RhAs$_{11}$S$_{12}$Br$_{12}$ (space group P1) was studied in ML-HSE06+D3, where its predicted band gap equals 2.13 eV.
Within ML-evGW0, Mo3Pb6WO18 (space group R-3m) is found to have a predicted band gap of 3.66 eV.
Within ML-DFT-HSE06, PdOsRh$_{4}$ (space group Pmmm) is found to have a predicted band gap of 0.00 eV.
Cd$_{4}$Nb$_{2}$O$_{9}$ (space group P$\bar{3}$c1) was studied in ML-DD-r²SCANH with spin-orbit coupling, where its predicted band gap equals 4.53 eV.
TiAu$_{6}$Sn$_{2}$ (space group C2/m) was studied in ML-DFT-HSE06, where its predicted band gap equals 0.00 eV.
TlLaS2 (space group R-3m) was studied in ML-G0W0 with spin-orbit coupling, where its predicted band gap equals 2.87 eV.
Within ML-DFT-HSE06, La7Bi5Nb4O28 (space group Pm) is found to have a predicted band gap of 3.34 eV.
Within ML-DFT-HSE06, Lu2TiO5 (space group C2/c) is found to have a predicted band gap of 4.71 eV.